Estimates, from a fitted model

# ML-estimated band-gap energy [eV]; ML-estimated melting point [kelvins]; ML-estimated elastic modulus [GPa]; ML-estimated thermal conductivity [W/(m K)]
ErAgO2 | 3.6, 2043, 97, 5.8
K4P2PdSe0.25S7.75 (P-1) | 1.9, 881, 23.5, 1.01
BiOBr0.17I0.83 | 1.7, 905, 49.6, 0.86
Cd0.11Hg0.89Se | 0.57, 1002, 39.3, 0.77
Ca2.95Gd1.05Bi3 | 0.24, 1578, 61, 1.36
Bi1.97Sb0.03Te3 | 0.17, 861, 47.4, 1.45
KRb2BiBr6 | 2.7, 839, 17.0, 0.357
NiAs2Pd3S9 | 1.4, 909, 39.1, 3.71
BaLiAgSe3 | 1.2, 1098, 43.0, 0.69
Al0.82Ga0.18P | 2.5, 2093, 124, 24.2
Sn0.9Cr0.1S2 | 1.7, 1063, 52, 2.49
Si8Mg7S23 | 4.1, 1153, 68, 2.60
Cu(SbS3)2 | 1.2, 769, 47.7, 1.93
KInW2O6 | 1.1, 1631, 175, 4.43
Eu4TiIr2Se4O8 | 0.9, 1668, 112, 2.48
Sr2SiS2O2 (P21/m) | 4.5, 1625, 76, 1.64